Predictions of a model fitted to DFT:

[ML-r2SCAN+U] InTi2O4 in Pnma: ε2^inter(1.25 eV) = 4.8
[ML-r²SCAN] SrPr3Mg in Pm-3m: ε2^inter(1.25 eV) = 30
[ML-r²SCAN] NbZn8Ru6Au24 in R-3: ε2^inter(1.25 eV) = 44
[ML-r²SCAN] La6MgCu2 in Immm: ε2^inter(1.25 eV) = 39
[ML-r2SCAN+rVV10] Sr2Ca2Nb8Al24Ir in Im-3: ε2^inter(1.25 eV) = 29
[ML-r²SCAN] YbCu4Al8 in I4/mmm: ε2^inter(1.25 eV) = 46
[ML-r²SCAN] KAg3Zn2 in P6/mmm: ε2^inter(1.25 eV) = 20
[ML-r²SCAN] Mg8Ni2Zn in C2/m: ε2^inter(1.25 eV) = 36